# Neural-network predictions (not first-principles results)

compound & symmetry & functional & plasma frequency [eV] \\
\hline
Zr6Ti3Zn3Ir4Au2 & P4/mmm & ML-r²SCAN & 2.87 \\
Al$_{2}$Fe$_{2}$Hf$_{3}$Sn$_{2}$W$_{4}$ & P-3m1 & ML-r²SCAN & 1.85 \\
Bi$_{6}$HfHg$_{4}$MgPt$_{7}$ & C2/m & ML-r²SCAN & 3.36 \\
LaSr$_{3}$Zn & I-4m2 & ML-r²SCAN & 1.78 \\